Provenance: each value below was estimated by a machine-learned model emulating the named method, and none was calculated or measured. Some random noise has been added.

The entry for interstitial O immediately neighbouring S occupying one O site in TiO2 (P42/mnm) (remark: all defects neutral) records the ML-HSE06 defect-defect binding energy as 1.38 eV.
[ML-HSE06] The neutral-pair binding energy for Na at a site normally held by Si immediately neighbouring Pt at an interstitial site in Si is 2.9 eV.
Evaluating the neutral-state binding energy for substitutional Cd on the Si site directly beside an extra O atom between lattice sites in SiGe with ML-HSE06 gives 0.8 eV.
The value we adopt for the ML-HSE06 total binding energy (neutral cluster relative to all its separate neutral parts, positive if bound) of a monovacancy with three Sn and one P substituted in its first shell in germanium is 2.84 eV.
Going by ML-r2SCAN, the bulk-to-interface transfer energy (dopant energy at the best interface site minus that in the semiconductor) for Mo at an interstitial site at the interface of Ca on Si(111) (remark: an idealized interface) should be -1.6 eV.
The ML-HSE06 result for the defect binding energy (pair and separate parts all uncharged, positive means bound) of a vacant Mo site immediately neighbouring Au substituting for Mo in bulk 2H-MoS2 is 0.5 eV.
ML-r2SCAN predicts the work of separation after relaxation for the W(110)/LaPO4(010) (monazite structure) boundary decorated with 7.0 atoms/nm² of N (remark: not checked against measurements) to be 0.6 J/m2.
Density functional theory with ML-r2SCAN puts the relaxed interfacial work of separation for the interface between In(101) and baddeleyite-type ZrO2(001) containing 0.47 ML of H (remark: not checked against measurements) at 0.4 J/m2.
The ML-r2SCAN+rVV10 value of the relaxed separation work for a film of In(101) on rock salt-type VC(001) with N at a coverage of 0.56 ML at the interface (remark: this method has passed no lab check, and failed one on pairs that react) is 1.2 J/m².
